Sr2Si (strontium silicide) [Pnma] by ML-r²SCAN (remark: without LO-TO splitting) -> highest phonon wavenumber at q = 0 (without LO–TO splitting) 228 cm⁻¹
amorphous Te70La30 oxide by ML-r2SCAN+rVV10 (remark: a learned potential made the glass) -> mass per unit volume 5.59 g/cm³
iridium(111)/yttrium fluoride (111) interface by ML-r2SCAN+rVV10 with HSE06 band edges -> n-type SBH 4.87 eV
a-Nd0.6Ti0.4O1.7 deposited on tungsten diselenide monolayer by ML-r2SCAN with hybrid band edges (remark: a learned potential made the glass; this method failed a lab check; 4f levels left out) -> conduction band offset ΔE_c (positive if lower in WSe2) 2.17 eV
crystalline Pt3Nb on a-Al2O3 by ML-r²SCAN (remark: a learned potential made the glass; this method failed a lab check) -> effective work function 4.97 eV
Ce5 F18 Na5 Pd10 S12 [P-1] by ML-r²SCAN -> B_0 62 GPa
intermetallic NiPt3Zn4 [Cmmm] by ML-r²SCAN -> ħω_p 6.44 eV
lutetium deposited on zinc oxide (000-1) by ML-r2SCAN with HSE06 band edges (remark: this method failed a lab check) -> n-type SBH -0.08 eV
amorphous SiO2/HfO2 with an oxide layer of 50% Nd and 50% La, at 3.6×10¹⁴ cations/cm² by ML-r²SCAN (remark: a learned potential made the glass; this method failed a lab check; the HfO2 is largely crystalline) -> ΔV_T -0.621 V
Zr8Mo3Os12W [Cccm], (010) surface by ML-r²SCAN -> surface energy per unit area 2.63 J/m^2
C4H6N4O4 [P-1] by ML-r2SCAN+rVV10 -> hole eff. mass 6.0 m₀
intermetallic Ca3Mg5In5Pd2 [P4/mmm] by ML-r²SCAN -> B_0 49.0 GPa
rhodium(001)/lithium oxide (111) interface by ML-r2SCAN+rVV10 with HSE06 band edges -> n-type SBH 4.39 eV
MgAg(100) on a Ba2PdF6(100) substrate by ML-r2SCAN+rVV10 with HSE06 band edges (remark: this method failed a lab check) -> n-type SBH 1.02 eV
NiPt3B2 (nickel platinum boride) [Pm] by ML-r²SCAN (remark: without LO-TO splitting) -> highest phonon wavenumber at q = 0 (without LO–TO splitting) 629 cm⁻¹
(10-2)-oriented Br5 Eu1 S3 Sb3 surface [Pm] by ML-r2SCAN+rVV10 -> surface energy per unit area 0.24 J/m^2
intermetallic Sr3Au9Zn2 [Immm] by ML-r²SCAN -> E_f -0.57 eV per atom
Ge25Te13Se62 glass (at.%) by an ML model of a learned potential -> density (d) 4.17 g/cm³
Ga13Se75S12 glass (at.%) by an ML model of a learned potential -> density (d) 4.01 g/cm³
lead(001)/Sr-terminated strontium stannate (010) interface by ML-r2SCAN+rVV10 with HSE06 band edges -> n-type SBH 0.60 eV
TiSnO4 (titanium tin oxide) [Cmmm], O-site vacancy by ML-HSE06 (remark: further charges may be stable) -> (0/−) CTL above the VBM 3.21 eV
intermetallic Zr3Co2Cu [P4/mmm] by ML-r²SCAN -> B_0 129 GPa
In0.3125Ga0.6875As0.1875Sb0.8125/In0.125Al0.875Sb interface, coherently strained to (001)-oriented GaSb by ML-HSE06+SOC (remark: this method failed a lab check) -> conduction band offset ΔE_c (positive if lower in In0.3125Ga0.6875As0.1875Sb0.8125) 0.76 eV
(10-14)-oriented Ca3 Cd1 Ga4 Pd6 Y1 surface [R-3m] by ML-r²SCAN -> surface energy per unit area 0.99 J/m^2